Surrogate-model predictions

We ran surrogate r2SCAN+rVV10 on C2/m TaAs₂(201̄)/Fd3̄m LaNi₂(111) and found that its ideal work of separation is 2.4 J/m^2.
We ran surrogate r2SCAN+rVV10 on Pm-3m BaMoO3(111) on Pm-3m HfIr3(111) and found that its ideal work of separation is 4.65 J/m^2.